1. Ti5Mo2Rh in Pbam: ML-r2SCAN mean ε2 over 800–2500 nm (interband only, no Drude term) 54.4
2. Y4Al3Zr in P4/mmm: ML-r2SCAN mean ε2 over 800–2500 nm (interband only, no Drude term) 26.8
3. CaZr2MnTe2Pd in P3m1: ML-r2SCAN mean ε2 over 800–2500 nm (interband only, no Drude term) 16.3
4. Mg2Rh in Cmcm: ML-r2SCAN mean ε2 over 800–2500 nm (interband only, no Drude term) 29.4
5. NbVZn2 in I4/mmm: ML-r2SCAN mean ε2 over 800–2500 nm (interband only, no Drude term) 29.8
6. GaW3Au4 in P4/mmm: ML-r2SCAN mean ε2 over 800–2500 nm (interband only, no Drude term) 43.6
7. Sc5PS5 in C2/m: ML-r2SCAN mean ε2 over 800–2500 nm (interband only, no Drude term) 4.3
8. CuAsBa4 in P2/m: ML-r2SCAN+rVV10 mean ε2 over 800–2500 nm (interband only, no Drude term) 13.1
9. Ba2Pd3CuGa4 in P-4m2: ML-r2SCAN mean ε2 over 800–2500 nm (interband only, no Drude term) 39.8
10. BaNiAl11 in C2/m: ML-r2SCAN mean ε2 over 800–2500 nm (interband only, no Drude term) 79.5
11. MgRh2 in P6/mmm: ML-r2SCAN mean ε2 over 800–2500 nm (interband only, no Drude term) 41.0
12. Ga2V3S6 in R32: ML-r2SCAN+rVV10 mean ε2 over 800–2500 nm (interband only, no Drude term) 5.9